Values estimated by a neural network for known or invented materials (not first-principles results):

| Formula | Method | Remark | Gravimetric density [g cm⁻³] |
|---|---|---|---|
| amorphous Fe₈₈B₉W₃ | ML-r2SCAN | a learned potential made the glass | 8.02 |
| amorphous Al₃₀Nb₇₀ | ML-r2SCAN | a learned potential made the glass | 6.85 |